Estimates, from a fitted model

Columns: ML-estimated heat of formation [eV atom⁻¹]; ML-estimated highest zone-centre phonon frequency [cm^-1]; ML-estimated bulk modulus [GPa]
Dy3Fe5C2O15: -2.35, 1300, 150
YbFe6Sn6: -0.14, 270, 100
Zn0.37Cu0.63O: -1.10, 590, 100
CsNi2: 0.16, 290, 34
NdGaF6: -3.66, 620, 42
YOBr (yttrium oxide bromide) (space group P4/nmm): -3.31, 530, 44
LaCl (lanthanum monochloride): -1.88, 180, 55
DyVOF6: -3.42, 920, 55
MnCoMg: -0.05, 310, 90
CeZr2Te6: -1.14, 200, 29
Bi2Au: -0.02, 120, 72
Co2ZnSnSe4: -0.44, 260, 47
Ga0.09Mn2.91N1.95: -0.43, 650, 140
CSn0.49Se1.51: 0.25, 1100, 15
CsTe2: -0.70, 170, 14
SnCu0.8S1.2: -0.38, 310, 51